Machine-learning estimates, not calculations

wurtzite AlN [P63mc], nearest-neighbour pair of one Na atom in place of a host Al atom and Mg on the Al sublattice | estimated HSE06 | pair binding energy for a Fermi level at mid-gap: -1.12 eV
4H-SiC [P63mc], single Sb atom replacing C as a nearest neighbour of As on the C sublattice | estimated HSE06 | binding energy of the pair in charge state +2: -0.65 eV